* Mo (molybdenum), dilute-limit Ir incorporation: ML-DFT (r2SCAN) solution energy referenced to the solute's elemental chemical potential 0.34 eV
* Gd2Y3B10 in P63/mmc: ML-DFT (PBEsol) shear modulus μ 126 GPa
* Ag3 Nb1 Te4 in P-43m, Te self-interstitial (Te(i)): ML-r²SCAN+rVV10 with HSE06 band edges (remark: further charges may be stable) acceptor ionization energy (0/−) 1.28 eV
* Al5 Be4 Ga4 Li1 N20 Si6 in Pc: ML-DFT (r2SCAN) r2SCAN electronic dielectric constant 4.38
* P2 Sc5 in P4bm: ML-r²SCAN+rVV10 predicted energy gap 0.00 eV
* film of P6_3/mmc Zr2InN(0001) on Pnma SrY2O4(001): ML-r²SCAN+rVV10 with HSE06 band edges (remark: this method failed a lab check) n-type Schottky barrier 0.84 eV
* Ca1 Co4 Ru1 (131) surface in Cmmm: ML-DFT (r2SCAN) work function 3.82 eV
* I4/mmm Sr4As2O(001) deposited on I4/mmm Bi2O2Se(103): ML-r²SCAN+rVV10 with HSE06 band edges valence-band offset (Sr4As2O minus Bi2O2Se) 0.88 eV
* Al3 Mg2 Pd2 in C2/m: ML-DFT (r2SCAN) predicted energy gap 0.00 eV
* Hf(0001) on an YVO4(110) substrate: ML-r²SCAN+rVV10 (remark: this method failed a lab check) ideal work of separation (W_sep) 2.47 J m-2
* TiGeO4 in Pmn21: ML-r²SCAN+U and HSE06 static k value 49.6
* amorphous Zn73N21Mo6: ML-DFT (r2SCAN) (remark: a learned potential made the glass) density ρ 6.20 g/cm³